La₄Fe₂MgSn (#166) by ML-r²SCAN -> σ_abs/V for a small spherical nanoparticle in water at λ = 700–1350 nm 5.29 μm²/μm³